These notes report only estimates from a machine-learned model of what the named methods would give, not calculations or measurements. Some random noise has been added.

As for a vacancy with two C and one Al on neighbouring lattice sites in Si-I, the full dissociation energy (cost of separating the cluster into a vacancy and individual dopants, all neutral) with ML-estimated HSE06 hybrid DFT comes out at about 2.0 eV.
Question: For substitutional Te adjacent to an interstitial Ta atom (Te_Si–Ta_i) in diamond cubic silicon, what is the binding energy (positive if they attract) (between neutral defects) in ML-estimated HSE06 hybrid DFT? Answer: 0.5 eV.
The E_b for neutral defects (positive means attraction) that ML-estimated HSE06 hybrid DFT assigns to the Br_{Ge}–O_{Si} center in zinc-blende Si0.5Ge0.5 (#216, ordered arrangement of the alloy atoms) is 2.8 eV.
Estimated attachment energy (one extra neutral interstitial joining a neutral cluster, positive if bound) for diamond cubic Si (Fd-3m) containing interstitial scandium attached to a dopant-vacancy complex of composition Bi2V (ML-estimated HSE06 hybrid DFT): about 2.6 eV.
The trap binding energy (last interstitial only, all species neutral, positive if trapped) obtained with ML-estimated HSE06 hybrid DFT for an interstitial copper atom attached to a dopant-vacancy complex of composition Bi2V in diamond cubic Si (Fd-3m) is about 3.0 eV.
Note that the ML-estimated HSE06 hybrid DFT binding energy for neutral pair from neutral constituents (positive = bound) for Re on Ge's site next to vanadium on Si's site in zinc-blende SiGe (F-43m, an ordered alloy) is 2.6 eV.
For the binding energy (positive if they attract) (between neutral defects) for Be on Ge's site next to interstitial vanadium in zinc-blende SiGe (F-43m, an ordered alloy), the ML-estimated HSE06 hybrid DFT value is 2.0 eV.
Question: For diamond cubic Si (Fd-3m) containing one niobium atom in an interstitial position attached to a vacancy whose nearest neighbours include one Se (remark: all defects neutral), what is the interstitial trapping energy in ML-estimated HSE06 hybrid DFT? Answer: 3.0 eV.
For the dopant-decorated vacancy Mg3SV in diamond cubic Si (Fd-3m), we find the ML-estimated HSE06 hybrid DFT total complex binding energy (summed formation energies of the neutral constituents minus that of the neutral cluster) to be about 6.50 eV.
The ML-estimated HSE06 hybrid DFT value of the binding energy (positive if they attract) (between neutral defects) for Ag on Ge's site next to interstitial Ta in diamond-cubic Ge (Fd-3m) is 2.19 eV.
The ML-estimated HSE06 hybrid DFT functional places the binding energy of the complex (neutral pair from neutral constituents, isolated defects minus complex) for a defect pair of a substitutional Se dopant and Na in an interstitial position (Se_Si–Na_i) in diamond cubic silicon at about 0.8 eV.
With the ML-estimated HSE06 hybrid DFT functional, the overall cluster binding energy (all species neutral, positive when more stable than the fully separated parts) for a vacancy with one B and one Bi on neighbouring lattice sites in silicon works out to 3.24 eV.
The ML-estimated HSE06 hybrid DFT result for the interstitial detachment energy (cost of moving the added interstitial far from the cluster, all species neutral) of the nitrogen interstitial attached to a cluster of two Al substituted next to a vacancy in diamond-cubic Ge (Fd-3m) is 4.6 eV.
Our ML-estimated HSE06 hybrid DFT estimate of the interstitial trapping energy for the sulfur interstitial added to a cluster of one In substituted next to a vacancy in diamond-cubic Ge (Fd-3m) (remark: all defects neutral) is 3.29 eV.
Property: binding energy for neutral defects (positive if bound); system: the complex formed by Ca on a lattice site and a Ti interstitial (Ca$_{\mathrm{Si}}$–Ti$_{\mathrm{i}}$) in Si (silicon); ML-estimated HSE06 hybrid DFT value: about 2.53 eV.
